Neural-network predictions for possibly hypothetical materials (not first-principles results).

Calculations on Cs2Ag2ZnAs2 (No. 12) with ML-r2SCAN+rVV10 yield a formation energy with spin-orbit coupling of -0.38 eV/atom.

Calculations on CaPt2Sn7 (No. 139) with ML-r²SCAN yield a width of hyperbolic range of 0.000 eV.